Estimates, from a fitted model

For each compound: ML-estimated modulus of compression [gigapascals]; ML-estimated thermal conductivity [W/m·K]; ML-estimated Young modulus [GPa]; ML-estimated volume per atom [Å^3]
TbPd₂Cl₂C | 64 3.2 56 19.3
zinc metagermanate | 195 7.2 180 10.1
Ge3Mo2O12 | 55 4.6 100 13.2
CeAl₁₈Sn₂Ru₃Rh₂ | 112 7.5 170 16.7
Al0.48In0.32Co6.32Ti0.88 | 178 19 180 12.0
GeNdGa | 81 2.9 120 22
Fe₃Al₀.₀₄₉₈Sb₀.₉₄₅₃Bi₀.₉₉₅Te₀.₀₁ | 78 4.4 100 17.1
Al₀.₅₂Fe₀.₄₈O₂H | 145 6.4 210 8.3
neodymium orthoantimonate | 145 4.8 160 13.5
HfN0.938C0.029 | 268 56 420 11.5
Ni₀.₀₂V₀.₉₈O₂ (P2₁/c) | 197 3.2 200 10.0
Ir0.58Rh0.36Se1.85S0.15 (Pa-3) | 118 2.6 120 18.3
Al₂Si₀.₉₃₅H₀.₆O₄.₄₀₈F₁.₄ | 145 6.3 240 9.3
Er₂Si₄GeB₃N₉ | 145 6.9 240 11.7
SiMo5As2 | 234 16 290 15.0
LaB | 64 19 100 21